A fitted model's guesses for real and hypothetical materials (not calculations):

Formula & Method & Remark & E [GPa] \\
\hline
amorphous La$_{38.6}$Si$_{1.2}$O$_{60.2}$ & ML-r²SCAN+rVV10 & a learned potential made the glass & 76 \\
amorphous yttrium silicon tungsten oxide (Y0.61Si0.33W0.06O1.755) & ML-r²SCAN+rVV10 & a learned potential made the glass & 95 \\
amorphous Al$_{16.4}$Lu$_{9.7}$B$_{7.8}$Ti$_{5.1}$O$_{61}$ & ML-r²SCAN+rVV10 & a learned potential made the glass & 111 \\
amorphous Sn$_{23.6}$Zr$_{5.6}$Nb$_{3.6}$O$_{67.3}$ & ML-r²SCAN+rVV10 & a learned potential made the glass & 124 \\
amorphous Mg$_{22.4}$Hf$_{18.4}$O$_{59.2}$ & ML-r²SCAN+rVV10 & a learned potential made the glass & 140 \\
amorphous Ge10As11Te79 & ML-r²SCAN+rVV10 & a learned potential made the glass & 19 \\
amorphous Sn$_{29.8}$Mg$_{5.3}$O$_{64.9}$ & ML-r²SCAN+rVV10 & a learned potential made the glass & 129 \\
amorphous cobalt-tungsten-boron (70 at.% Co, 7 at.% W and 23 at.% B) & ML-DFT (r2SCAN) & a learned potential made the glass; the modulus is about 15% above a fully relaxed glass's & 197 \\
amorphous iron-tantalum-silicon-boron (43 at.% Fe, 30 at.% Ta, 9 at.% Si and 18 at.% B) & ML-DFT (r2SCAN) & a learned potential made the glass; the modulus is about 15% above a fully relaxed glass's & 184 \\
amorphous Si$_{21.6}$P$_{10.5}$Ge$_{2.8}$O$_{45.6}$N$_{19.5}$ & ML-r²SCAN+rVV10 & a learned potential made the glass & 100 \\
amorphous antimony-sulfur (48 at.% Sb and 52 at.% S) & ML-r²SCAN+rVV10 & a learned potential made the glass & 21 \\
amorphous La$_{19.6}$Mg$_{8.4}$Sr$_{7.1}$Si$_{6.7}$O$_{58.2}$ & ML-r²SCAN+rVV10 & a learned potential made the glass & 78 \\
amorphous Sn$_{24.5}$Zn$_{10}$Ga$_{2.6}$O$_{62.9}$ & ML-r²SCAN+rVV10 & a learned potential made the glass & 122 \\
amorphous Si$_{29.1}$Mg$_{9.7}$O$_{47.7}$N$_{13.5}$ & ML-r²SCAN+rVV10 & a learned potential made the glass & 110 \\
amorphous silver-arsenic (55 at.% Ag and 45 at.% As) & ML-r²SCAN+rVV10 & a learned potential made the glass & 45 \\
amorphous Sc$_{26}$Ti$_{11.7}$O$_{62.3}$ & ML-r²SCAN+rVV10 & a learned potential made the glass & 135 \\
amorphous indium-zinc-germanium-tellurium (18 at.% In, 7 at.% Zn, 24 at.% Ge and 51 at.% Te) & ML-r²SCAN+rVV10 & a learned potential made the glass & 30 \\
amorphous Zr$_{22.6}$Ta$_{5}$Al$_{4.3}$Ti$_{1.3}$O$_{66.8}$ & ML-r²SCAN+rVV10 & a learned potential made the glass & 133 \\
amorphous Si$_{16}$Zr$_{12.5}$B$_{9.5}$O$_{43.4}$N$_{18.6}$ & ML-r²SCAN+rVV10 & a learned potential made the glass & 103 \\
amorphous Si$_{0.235}$C$_{0.706}$N$_{0.059}$:H (15 at.% H, mass density 2.329 g cm⁻³) & ML-r²SCAN+rVV10 & a learned potential made the glass & 188 \\
amorphous B$_{24}$Ga$_{16}$O$_{60}$ & ML-r²SCAN+rVV10 & a learned potential made the glass & 59 \\
amorphous gallium-selenium-sulfur (7 at.% Ga, 30 at.% Se and 63 at.% S) & ML-r²SCAN+rVV10 & a learned potential made the glass & 12 \\
amorphous Si$_{27.2}$Ca$_{7.3}$B$_{3.8}$O$_{50.6}$N$_{11.1}$ & ML-r²SCAN+rVV10 & a learned potential made the glass & 80 \\
amorphous cobalt-iron-boron (78 at.% Co, 14 at.% Fe and 8 at.% B) & ML-DFT (r2SCAN) & a learned potential made the glass; the modulus is about 15% above a fully relaxed glass's & 158 \\
amorphous Y$_{34}$La$_{3.6}$B$_{2.4}$O$_{60}$ & ML-r²SCAN+rVV10 & a learned potential made the glass & 106 \\
amorphous Ti$_{15.7}$Hf$_{10.7}$Zr$_{7}$O$_{66.7}$ & ML-r²SCAN+rVV10 & a learned potential made the glass & 135 \\
amorphous Ni53Zr47 oxide & ML-r²SCAN+rVV10 & a learned potential made the glass & 127 \\
amorphous Zn45In40Sn15 oxide & ML-r²SCAN+rVV10 & a learned potential made the glass & 106 \\
amorphous Ti$_{29.6}$Sc$_{4.4}$O$_{65.9}$ & ML-r²SCAN+rVV10 & a learned potential made the glass & 126 \\
amorphous Zr$_{22.4}$La$_{13.1}$O$_{64.5}$ & ML-r²SCAN+rVV10 & a learned potential made the glass & 111 \\
amorphous zirconium-manganese-boron-phosphorus (39 at.% Zr, 30 at.% Mn, 15 at.% B and 16 at.% P) & ML-DFT (r2SCAN) & a learned potential made the glass; the modulus is about 15% above a fully relaxed glass's & 123 \\
amorphous Hf56Si26Ti18 oxide & ML-r²SCAN+rVV10 & a learned potential made the glass & 116 \\